Estimated by a model fitted to DFT

Within surrogate HSE06, Hf on Ga's site next to interstitial Cl in β-Ga2O3 (remark: shallow levels aren't counted) is found to have a E(+1/0) − E_VBM of 2.98 eV.
Hf on Zn's site next to P on Zn's site in wurtzite ZnO was studied in ML-HSE06 (remark: shallow levels aren't counted), where its transition level for +5/+3 relative to the VBM equals 1.03 eV.
Within ML-estimated HSE06, the first-neighbour pair formed by Si occupying one B site and Ta on the B sublattice in h-BN in P63/mmc (remark: shallow levels aren't counted) is found to have a ε(-1/-2) above the valence band maximum of 5.53 eV.
Within ML-estimated HSE06, Li at an interstitial site immediately neighbouring a single Li interstitial in monoclinic HfO2 (remark: shallow levels aren't counted) is found to have a E(+2/0) − E_VBM of 4.99 eV.
Fe on Ce's site next to Sr on Ce's site in ceria (CeO2) was studied in estimated HSE06 (remark: shallow levels aren't counted), where its thermodynamic 0/-1 level above the valence band equals 0.98 eV.
The 1NN complex of the Mn_Al substitutional defect with Fe on the Al sublattice in wurtzite AlN was studied in surrogate HSE06 (remark: shallow levels aren't counted), where its transition level above valence band (+1/0) equals 1.31 eV.
The 1NN complex of the Sn_Ga substitutional defect with Nb substituting for Ga in zinc-blende GaAs was studied in estimated HSE06 (remark: shallow levels aren't counted), where its thermodynamic charge transition level (+2/+1) from the valence band equals 0.41 eV.
Within ML-estimated HSE06, the nearest-neighbour pair of the Ge monovacancy and the C_Ge substitutional defect in quartz-type GeO2 (remark: shallow levels aren't counted) is found to have a -2/-4 level, VBM-referenced of 4.62 eV.
Ga on Zr's site next to Sn on Zr's site in monoclinic ZrO2 was studied in surrogate HSE06 (remark: shallow levels aren't counted), where its position of the +2/+1 level above the VBM equals 0.31 eV.
Within estimated HSE06, the Te_O substitutional defect paired with a vacancy left by a missing In atom at nearest-neighbour distance in InGaZnO4 in P2/m (an ordered alloy) (remark: shallow levels aren't counted) is found to have a (+3/+1) level measured from the valence band maximum of 1.13 eV.
Within surrogate HSE06, the Ca_Si substitutional defect adjacent to a single Na atom replacing Si in α-quartz SiO2 (remark: shallow levels aren't counted) is found to have a ε(-2/-3) above the valence band maximum of 4.44 eV.
Within ML-predicted HSE06, Zn on Be's site next to interstitial Cr in wurtzite BeO (remark: shallow levels aren't counted) is found to have a transition level above valence band (+1/0) of 5.61 eV.
The Fe_La-V_La complex in hexagonal La2O3 in P-3m1 was studied in ML-HSE06 (remark: shallow levels aren't counted), where its transition level for +1/0 relative to the VBM equals 0.86 eV.
K at an interstitial site and one H atom in an interstitial position on neighbouring sites in SiGe, ordered as zinc blende (the real alloy is random) was studied in ML-estimated HSE06 (remark: shallow levels aren't counted), where its E(+2/0) − E_VBM equals 0.08 eV.
Within surrogate HSE06, the first-neighbour pair formed by a single F vacancy and a single P atom replacing F in α-CaF2 (remark: shallow levels aren't counted) is found to have a ε(+7/+5) above the valence band maximum of 1.55 eV.
Within ML-estimated HSE06, the first-neighbour pair formed by an extra F atom between lattice sites and a single K interstitial in zircon-type HfSiO4 (remark: shallow levels aren't counted) is found to have a ε(0/-2) − E_V of 6.53 eV.
Within ML-HSE06, calcium at a silicon site paired with zirconium substituting for silicon in β-Si3N4 in P63/m (remark: shallow levels aren't counted) is found to have a ε(+1/0) above the valence band maximum of 0.27 eV.
Within ML-estimated HSE06, Mg on the Al site next to a Cl_i interstitial in theta-Al2O3 (remark: shallow levels aren't counted) is found to have a ε(0/-1) − E_V of 2.97 eV.
Within ML-predicted HSE06, As on Sn's site next to interstitial vanadium (V, which isn't a vacancy) in α-SnO in P4/nmm (remark: shallow levels aren't counted) is found to have a charge-state transition level (2+/+) referenced to the VBM of 0.59 eV.
The In_C-Na_i complex in 3C-SiC was studied in ML-HSE06 (remark: shallow levels aren't counted), where its E(+2/+1) − E_VBM equals 0.52 eV.
A complex of Ni at a Zn site and an extra, interstitial Ni atom in zinc-blende ZnTe was studied in ML-predicted HSE06 (remark: shallow levels aren't counted), where its -1/-2 thermodynamic level (from VBM) equals 1.78 eV.
Within ML-estimated HSE06, an As atom occupying an O site next to substitutional Ga on the Hf sublattice in HfZrO4 in Pc (an ordered alloy) (remark: shallow levels aren't counted) is found to have a (-2/-4) level measured from the valence band maximum of 5.5 eV.
Arsenic replacing an oxygen atom next to substitutional arsenic on the oxygen sublattice in sinoite (Si2N2O) was studied in ML-predicted HSE06 (remark: shallow levels aren't counted), where its transition level for 0/-1 relative to the VBM equals 3.3 eV.
Cu on La's site next to P on Al's site in rhombohedral LaAlO3 in R-3c was studied in ML-predicted HSE06 (remark: shallow levels aren't counted), where its transition level above valence band (0/-2) equals 4.61 eV.